Estimated by a model fitted to DFT

β-Ga2O3 [C2/m], Mo on Ga's site next to interstitial C / ML-predicted HSE06 hybrid DFT / pairing energy (> 0 is attractive) for neutral pair from neutral constituents 0.63 eV